Surrogate-model predictions for possibly hypothetical materials (not simulated directly):

AgYW2O8 (I-4)
functional: ML-r2SCAN
energy-harvesting figure of merit FOM_max: 0.7 GPa

MgBe2Se3 (Cc)
functional: ML-r2SCAN
energy-harvesting figure of merit FOM_max: 0.2 GPa

LiFeSe3 (Cc)
functional: ML-r2SCAN
energy-harvesting figure of merit FOM_max: 1.0 GPa

CaTiWSeO9 (P2_1)
functional: ML-r2SCAN
energy-harvesting figure of merit FOM_max: 2.6 GPa